Note: every value here is a machine-learned estimate of the named method's result; none was calculated or measured. Some random noise has been added.

The ML-predicted r2SCAN+rVV10 prediction for the relaxed film-substrate work of separation of magnesium(0001) in contact with fluorite-structured calcium fluoride (111) across an interface containing 1/4 ML of chlorine (remark: this method failed a lab check: a work of adhesion's change between two substrates) is 0.4 J m⁻².
Our ML-predicted r2SCAN estimate of the relaxed separation work for the niobium(110)/scheelite-structured YLF(101) stack with boron at a dose of 4.4e14 cm^-2 between the layers (remark: not checked against measurements) is 0.4 J m⁻².
For cadmium(0001) on lithium niobate-structured lithium tantalate (11-20) with chlorine at 9.8 atoms per nm² between them (remark: this method failed a lab check: a work of adhesion's change between two substrates), ML-predicted r2SCAN+rVV10 gives the relaxed adhesion energy (work per area to split the interface, minimized over which surface keeps the impurity) as about 0.7 J m⁻².
The ML-predicted r2SCAN+rVV10 data give the work of separation after relaxation for the ruthenium aluminide (110)/CrB-structured tantalum monoboride (111) junction incorporating boron at 6.9 atoms per nm² (remark: this method has passed no lab check, and failed one on pairs that react) as about 4.50 J m⁻².
